{"compound": "CuFeS4(010) surface", "space_group": "P21/c, #14", "method": "ML-r2SCAN", "DFT-r2SCAN adsorption energy of atomic sulfur [eV]": 0.49}
{"compound": "Nb4P3N(10-17) surface", "space_group": "R-3m, #166", "method": "ML-RPBE", "ΔE_Cl (RPBE) [eV]": -1.58}
{"compound": "Ru2ZnSn(331) surface", "space_group": "Fm-3m, #225", "method": "ML-RPBE", "ΔE_H (RPBE) [eV]": -0.52}
{"compound": "Pd4Cu3Sb(100) surface", "space_group": "Pmma, #51", "method": "ML-r2SCAN", "ΔE_ads(H2O) at the r²SCAN level [eV]": -0.38}